According to ML-r2SCAN, the (114) surface of BePdS2 (P42/mmc) has a VBM depth below vacuum of 5.9 eV. According to ML-r2SCAN, cubic La2O3 (I-43d, #220) has a formation energy per atom of -3.6 eV atom⁻¹. At the ML-HSE06 with spin–orbit coupling level, the In0.125Ga0.875As0.625Sb0.375/In0.125Al0.875As0.6875Sb0.3125 interface, strained to In0.625Al0.375As (001) (remark: this method failed a lab check) shows a valence band offset E_v(first layer) − E_v(second layer) of 0.5 eV. According to ML-r²SCAN+rVV10, rhombohedral Mg4GeTe5 (R-3m, #166) (remark: without LO-TO splitting) has a highest-frequency Γ mode without LO–TO splitting of 257 cm⁻¹. According to ML-r²SCAN+rVV10, triclinic C36H30As2N2O4Pd (P-1, #2) has a hole eff. mass of 17 m₀. At the ML-r²SCAN+rVV10 level, F-43m AlP(110) on Cmc21 Sr2Nb2O7(010) (remark: this method failed a lab check) shows a work of interfacial separation of 1.2 J/m^2. According to ML-r²SCAN+rVV10, paired Ce-on-Co and Co-on-Ce antisites in CoCe2Se4 (Pc) (charge: 0) has an energy required to interchange two atoms on nearby lattice sites of 2.4 eV. At the ML-r2SCAN level, La2Y4Mo4N9 (P-421m) shows an average linear thermal expansion coefficient at 300 K of 7 ppm/°C. At the ML-HSE06 with spin–orbit coupling level, the InAs1−xPx (x = 0.8125)/In0.25Al0.75As0.6875Sb0.3125 interface, strained to InP (001) (remark: this method failed a lab check) shows a conduction band offset E_c(second layer) − E_c(first layer) of 0.7 eV. According to ML-HSE06 with spin–orbit coupling, the In0.8125Ga0.1875As0.875Sb0.125/GaSb interface, strained to InAs (110) (remark: this method failed a lab check) has a conduction band offset E_c(second layer) − E_c(first layer) of 1.0 eV. According to ML-r2SCAN, monoclinic Eu3Na4Rb2KCs2F18 (P21/c, #14) has an estimated band-gap energy of 0.8 eV. At the ML-r²SCAN with HSE06 band edges level, CaAg on a CdZnTe2 (110) substrate (remark: this method failed a lab check) shows an electron injection barrier of 0.1 eV.